In0.5625Ga0.4375As/GaAs0.0625Sb0.9375 on Al0.0625Ga0.9375Sb(001) / ML-HSE06 + SOC (remark: this method failed a lab check) / electron barrier from the first layer into the second 0.72 eV
Cd0.625Zn0.375S–Sn0.125Si0.875 heterointerface, (001) orientation, at the in-plane lattice constant of GaAs / ML-HSE06 + SOC (remark: this method failed a lab check) / electron barrier from the first layer into the second 0.11 eV
In0.625Ga0.375As0.875Sb0.125–InP heterointerface, (001) orientation, at the in-plane lattice constant of InP / ML-HSE06 + SOC (remark: this method failed a lab check) / electron barrier from the first layer into the second 0.37 eV
In0.125Ga0.875As/Al0.5625Ga0.4375As0.375P0.625 on AlAs0.75Sb0.25(001) / ML-HSE06 + SOC (remark: this method failed a lab check) / electron barrier from the first layer into the second 0.29 eV
Sn0.09375Ge0.90625–Ge0.28125Si0.71875 heterointerface, (110) orientation, at the in-plane lattice constant of GaAs / ML-HSE06 + SOC (remark: this method failed a lab check) / electron barrier from the first layer into the second -0.13 eV
Al0.0625Ga0.9375As0.75P0.25/Zn0.25Cd0.1875Mg0.5625S on GaAs(001) / ML-HSE06 + SOC (remark: this method failed a lab check) / electron barrier from the first layer into the second 0.00 eV
GaP/MgS on GaAs(001) / ML-HSE06 + SOC (remark: this method failed a lab check) / electron barrier from the first layer into the second 0.50 eV
Ga0.75In0.25As–Ga0.1875Al0.8125P heterointerface, (110) orientation, at the in-plane lattice constant of GaAs / ML-HSE06 + SOC (remark: this method failed a lab check) / electron barrier from the first layer into the second 0.10 eV
GaSb0.4375As0.5625–Cd0.6875Zn0.3125Se heterointerface, (110) orientation, at the in-plane lattice constant of InP / ML-HSE06 + SOC (remark: this method failed a lab check) / electron barrier from the first layer into the second -0.28 eV
Al0.125Ga0.875As0.5625Sb0.4375–Hg0.25Cd0.75S0.8125Te0.1875 heterointerface, (001) orientation, at the in-plane lattice constant of InP / ML-HSE06 + SOC (remark: this method failed a lab check) / electron barrier from the first layer into the second -0.71 eV
GaAs–Ga0.625Al0.375As heterointerface, (001) orientation, at the in-plane lattice constant of InSb / ML-HSE06 + SOC (remark: this method failed a lab check) / electron barrier from the first layer into the second 0.38 eV
AlP0.875As0.125–Al0.75In0.25As heterointerface, (001) orientation, at the in-plane lattice constant of AlAs0.25P0.75 / ML-HSE06 + SOC (remark: this method failed a lab check) / electron barrier from the first layer into the second 0.18 eV
Ga0.25Al0.75As–GaP0.0625As0.9375 heterointerface, (001) orientation, at the in-plane lattice constant of Ge / ML-HSE06 + SOC (remark: this method failed a lab check) / electron barrier from the first layer into the second -0.19 eV
Ga0.9375In0.0625As–In0.1875Al0.8125As0.9375Sb0.0625 heterointerface, (001) orientation, at the in-plane lattice constant of InP / ML-HSE06 + SOC (remark: this method failed a lab check) / electron barrier from the first layer into the second 0.63 eV
Al0.5625Ga0.4375As/Al0.8125Ga0.1875As0.75Sb0.25 on GaAs(001) / ML-HSE06 + SOC (remark: this method failed a lab check) / electron barrier from the first layer into the second -0.21 eV
In0.9375Ga0.0625As0.5625Sb0.4375–InSb0.5625P0.4375 heterointerface, (110) orientation, at the in-plane lattice constant of In0.125Al0.875Sb / ML-HSE06 + SOC (remark: this method failed a lab check) / electron barrier from the first layer into the second 0.25 eV